Estimates, from a fitted model

For each compound: ML-estimated band gap [eV]; ML-estimated low-frequency dielectric constant; ML-estimated energy of formation [eV/atom]; ML-estimated atomic volume [Å³]; ML-estimated Debye characteristic temperature [K]
La2CoOsS6 | 0.42 19 -1.43 19.73 277
KMgVO4 | 3.6 7.2 -2.66 15.10 410
Ba2.88Mg0.12GeS5 | 3.0 13 -1.83 27.3 239
SiNF | 6.9 6.3 -2.20 11.81 644
SnSe0.5Te1.5O6 (space group P2_1/c, #14) | 4.0 13 -1.32 14.87 261
AgRhSnS4 | 1.1 14 -0.50 19.84 245
CsBi3Se4Cl2 | 1.1 40 -0.75 31.2 148
Cu0.2Dy1.8Ru2O7 | 0.54 18 -2.37 11.78 451